# Output of a DFT surrogate for real and hypothetical materials (not simulated directly)

ML-r2SCAN+U+rVV10 predicts that monoclinic CuSc₅O₁₂ in C2/m, #12 has a predicted energy gap of 0.87 eV. ML-r2SCAN meta-GGA predicts that Sm3Al4Ag9Sb9Rh3 in Pm (remark: 4f levels left out) has a predicted energy gap of 0.00 eV. ML-r2SCAN meta-GGA predicts that Ho3PdAg3 in C2/m (remark: 4f levels left out) has a predicted energy gap of 0.00 eV. ML-r2SCAN meta-GGA gives orthorhombic CaRu₆In₆ in Immm, #71 a predicted energy gap of 0.00 eV.